# Properties predicted by machine learning for materials that may not exist

Task: estimate the ML-r2SCAN+rVV10 result for KCa4Te4Cl in P213.
Answer: B0 30.8 GPa

Task: estimate the ML-r2SCAN result for Ca4FeCo4Ni4Ge6Pd in F-43m.
Answer: B0 100 GPa

Q: What does ML-r2SCAN give for AlIn14Ge2Au7 in C2/m?
A: The B0 is 69 GPa.

Task: estimate the ML-r2SCAN result for Sr3Ga2ZrO8 in P1.
Answer: B0 110 GPa

Task: estimate the ML-r2SCAN result for Ca3Ni7Si2 in R-3m.
Answer: B0 114 GPa

Task: estimate the ML-r2SCAN result for NiYPt2 in Amm2.
Answer: B0 159 GPa

Task: estimate the ML-r2SCAN result for Na7O2(PO4) in Pna21.
Answer: B0 48.8 GPa

Q: What does ML-r2SCAN+U+rVV10 give for Mn3Si4O12 in P1?
A: The B0 is 65 GPa.

Task: estimate the ML-r2SCAN+U+rVV10 result for Bi2US6 in P-31m.
Answer: B0 34.0 GPa

Q: What does ML-r2SCAN give for Sc3Ni2Tl4 in P-6?
A: The B0 is 80 GPa.

Q: What does ML-r2SCAN+rVV10 give for ThPtGe in F-43m?
A: The B0 is 127 GPa.

Q: What does ML-r2SCAN give for ZrTcS4 in I-4m2?
A: The B0 is 40.1 GPa.

Task: estimate the ML-r2SCAN+U result for Zn2CrWO6 in P21/c.
Answer: B0 215 GPa

Q: What does ML-r2SCAN give for La2Y4Ga6Pd9Pt3 in P4/mmm?
A: The B0 is 117 GPa.

Task: estimate the ML-r2SCAN+rVV10 result for LiCaSnO4 in Imma.
Answer: B0 88 GPa

Q: What does ML-r2SCAN give for Fe2In2GeTe2 in P21/m?
A: The B0 is 38.1 GPa.

Task: estimate the ML-r2SCAN+U result for KNp2(PO4)3 in R-3c.
Answer: B0 89 GPa

Q: What does ML-r2SCAN give for Ni5PdGa2 in Pbam?
A: The B0 is 194 GPa.

Task: estimate the ML-r2SCAN result for In3FeN2 in Pmn21.
Answer: B0 68 GPa

Q: What does ML-r2SCAN+rVV10 give for Ba2ZnCu3Sb4 in P-4m2?
A: The B0 is 64 GPa.

Q: What does ML-r2SCAN give for Sc5Ta2Mn3P5 in P63mc?
A: The B0 is 125 GPa.

Q: What does ML-PBEsol give for Hf5CdB8Bi in P3m1?
A: The B0 is 154 GPa.

Task: estimate the ML-r2SCAN result for VRhF7 in Imma.
Answer: B0 29.8 GPa

Q: What does ML-r2SCAN give for Li4As2O7 in P-1?
A: The B0 is 54 GPa.